# Output of a DFT surrogate for real and hypothetical materials

With ML-r2SCAN with HSE06 band edges, we obtain for a germanium substitutional on arsenic (GeAs) in FeAs2 [Pnnm] (at the chemical potential limit most favorable to the defect) (remark: further charges may be stable) an E_f(q = 0, EF = E_VBM) of 0.80 eV.
Calculations on Lu on In's site in InAl7O12 [P-1] (in the growth that favours it most) with ML-r2SCAN with HSE06 band edges (remark: further charges may be stable) yield an E_f(q = 0, EF = E_VBM) of 0.57 eV.
Calculations on a lutetium substitutional on strontium (LuSr) in Be3SrO4 [Cmmm] (at the chemical potential limit most favorable to the defect) with ML-r2SCAN with HSE06 band edges (remark: further charges may be stable) yield an E_f(q = 0, EF = E_VBM) of 2.63 eV.
Calculations on Br on Se's site in SnSe2 [P21/c] (in the growth that favours it most) with ML-r2SCAN+rVV10 with HSE06 band edges (remark: further charges may be stable) yield an E_f(q = 0, EF = E_VBM) of 1.01 eV.
With ML-r2SCAN with HSE06 band edges, we obtain for a silicon substitutional on boron (SiB) in Sr6CaHf(BO3)6 [R-3] (at the chemical potential limit most favorable to the defect) (remark: further charges may be stable) an E_f(q = 0, EF = E_VBM) of 2.27 eV.
With ML-r2SCAN+rVV10 with HSE06 band edges, we obtain for O on Sb's site in ZnSnSbAs [Cc] (in the growth that favours it most) (remark: further charges may be stable) an E_f(q = 0, EF = E_VBM) of 2.25 eV.
With ML-r2SCAN+rVV10 with HSE06 band edges, we obtain for a tellurium vacancy (VTe) in ordered SiTe1.5S0.5 [Cm] (at the chemical potential limit most favorable to the defect) (remark: further charges may be stable) an E_f(q = 0, EF = E_VBM) of 1.47 eV.
With ML-r2SCAN+rVV10 with HSE06 band edges, we obtain for antisite selenium on the sulfur sublattice (SeS) in ordered MgSe0.5S0.5 [P3m1] (at the chemical potential limit most favorable to the defect) (remark: further charges may be stable) an E_f(q = 0, EF = E_VBM) of -0.07 eV.
Calculations on a strontium substitutional on silver (SrAg) in AgCuCdSiTe4 [I-4] (at the chemical potential limit most favorable to the defect) with ML-r2SCAN+rVV10 with HSE06 band edges (remark: further charges may be stable) yield an E_f(q = 0, EF = E_VBM) of 2.63 eV.
With ML-r2SCAN+rVV10 with HSE06 band edges, we obtain for Si on Sn's site in Sr6Si3Sn5As12P2 [I-4] (in the growth that favours it most) (remark: further charges may be stable) an E_f(q = 0, EF = E_VBM) of 0.17 eV.
Calculations on Hg on Te's site in HgGaTe2 [P1] (in the growth that favours it most) with ML-r2SCAN+rVV10 with HSE06 band edges (remark: further charges may be stable) yield an E_f(q = 0, EF = E_VBM) of 1.51 eV.
Calculations on hydrogen at an interstitial site (H_{i}) in SrCuSb [P63/mmc] (at the chemical potential limit most favorable to the defect) with ML-r2SCAN+rVV10 with HSE06 band edges (remark: further charges may be stable) yield an E_f(q = 0, EF = E_VBM) of 0.60 eV.